Estimated by a model fitted to DFT

At the surrogate r²SCAN+rVV10 level, C2/m TaSb2(10-1) on R-3m Sb(0001) shows a work of separation W_sep of 0.5 J/m^2. At the surrogate r²SCAN+rVV10 level, the V(110)–C54-structured TiSi₂(010) interface (remark: this method has passed no lab check, and failed one on pairs that react) shows a work of separation W_sep of 4.4 J/m^2.